A fitted model's guesses for possibly hypothetical materials (not simulated directly)

Crystal & Space group & System & Functional & Remark & Result \\
\hline
Tb3CaP8 & R3m & - & ML-DFT (r2SCAN) & - & energy of formation -1.07 eV/atom \\
AgAu$_2$Zn$_8$ & No. 71 & (010) face & ML-DFT (r2SCAN) & - & work function 4.54 eV \\
Ba$_3$Au$_2$ & No. 148 & Au/Ba site exchange, charge: 0 & ML-DFT (r2SCAN) & - & energy to exchange two nearby atoms 2.03 eV \\
LiMgCuSn & No. 216 & (211) face & ML-RPBE & - & adsorption energy of CH3 by RPBE 0.68 eV \\
Sn$_{0.23}$In$_{0.21}$Te$_{0.56}$ glass & - & - & ML-r²SCAN with HSE06's shift & a learned potential made the glass; this method failed a lab check & predicted Tauc gap 0.49 eV \\
WCrCoCu & No. 47 & - & ML-DFT (r2SCAN) & - & bulk modulus 206 GPa \\
ML ZrSe$_2$ contacted by IrTe$_2$ & - & - & ML-r²SCAN+rVV10 with HSE06 band edges & this method failed a lab check & electron barrier 0.26 eV \\
F-43m ZnTe(110) on P63/mmc BaAgSb(11-20) & - & - & ML-r²SCAN+rVV10 with HSE06 band edges & - & valence offset (film less substrate) -1.04 eV \\
Ce$_4$ZrN$_6$ & No. 12 & (20$\bar{1}$) face & ML-DFT (r2SCAN) & - & surface energy 1.06 J/m2 \\
Cs2LiAsO4 & Cmc21 & (010) surface & ML-r²SCAN+rVV10 & - & ionization energy 4.22 eV \\
amorphous Tm2Zr2O7 on monolayer MoS2 & - & - & ML-r²SCAN with hybrid band edges & a learned potential made the glass; this method failed a lab check; 4f levels left out & electron barrier 2.81 eV \\
Co3Ta(PO4)4 & Pm & - & ML-r²SCAN+U & - & bulk modulus 57 GPa \\